Values estimated by a neural network (not first-principles results)

When K3AlS3 [P21/c] is calculated with ML-DFT (r2SCAN), the predicted bandgap volume deformation potential αV is -4.7 eV.
We ran ML-DFT (r2SCAN) on AcFeNi2 [R-3m, #166] and found that its max. atomic-sphere spin moment ms is 3.0 Bohr magnetons.